NbNi3 on In2AsP(001); ML-r²SCAN; interfacial energy 0.58 J/m2
B<sub>7</sub>AlAs<sub>8</sub> [F-43m], neutral As-site vacancy, in the arsenic-rich limit; ML-r2SCAN+rVV10; energy of formation 4.56 eV
SnO<sub>2</sub>(110) [P4<sub>2</sub>/mnm] contacted by Pb(100) [Fm-3m]; ML-r2SCAN+rVV10 with HSE06 band edges (remark: this method failed a lab check); electron Schottky barrier -0.33 eV
Ho<sub>4</sub>SnBiON [Pmn2<sub>1</sub>], (010) surface; ML-RPBE; N adsorption energy (RPBE) -0.51 eV